Machine-learning estimates, not calculations

hexagonal Zr(0001) deposited on tetragonal MnAl(001) | estimated r2SCAN+rVV10 | work of separation 4.03 J m-2
P4mm PbTiO3(100) on C2/m As2Te3(100) | estimated r2SCAN+rVV10 | work of separation 0.27 J m-2
Pbam Ti9Se2(010) on Fm-3m ZrN(100) | estimated r2SCAN+rVV10 | work of separation 1.99 J m-2
cubic Mo(111) deposited on cubic Cr(100) | estimated r2SCAN+rVV10 | work of separation 3.98 J m-2
orthorhombic TiGe2(111) deposited on trigonal HfS2(0001) | estimated r2SCAN+rVV10 (remark: this method failed a lab check: work of separation) | work of separation 0.38 J m-2
rhombohedral SrSn2As2(0001) deposited on tetragonal RbN3(100) | estimated r2SCAN+rVV10 (remark: this method failed a lab check: work of separation) | work of separation 0.26 J m-2
orthorhombic RbO(011) deposited on rhombohedral NaNO3(10-11) | estimated r2SCAN+rVV10 | work of separation 0.47 J m-2
cubic Ba3SnO(100) deposited on rhombohedral RbLaO2(10-14) | estimated r2SCAN+rVV10 (remark: this method failed a lab check: work of separation) | work of separation 0.85 J m-2
Ta2Si(112)–TiN(001) interface | estimated r2SCAN+rVV10 (remark: this method has passed no lab check, and failed one on pairs that react) | work of separation 2.74 J m-2
P4/mbm Ta3B2(111) on P-6m2 LiPd(10-10) | estimated r2SCAN+rVV10 | work of separation 3.61 J m-2
Pm-3m Pd3Sn(110) on I-42d CuGaSe2(110) | estimated r2SCAN+rVV10 (remark: this method failed a lab check: work of separation) | work of separation 1.63 J m-2
rhombohedral NaHF2(01-12) deposited on orthorhombic PtF4(110) | estimated r2SCAN+rVV10 | work of separation 0.87 J m-2
cubic K2Pt(111) deposited on cubic BP(111)B | estimated r2SCAN+rVV10 | work of separation 1.45 J m-2
Im-3m Ta(110) on Fm-3m LiCl(100) | estimated r2SCAN+rVV10 (remark: this method failed a lab check: work of separation) | work of separation 0.4 J m-2
orthorhombic BaZnOS(110) deposited on monoclinic Bi2O3(010) | estimated r2SCAN+rVV10 | work of separation 0.97 J m-2
cubic TbZn(100) deposited on tetragonal CuAl2(211) | estimated r2SCAN+rVV10 | work of separation 2.66 J m-2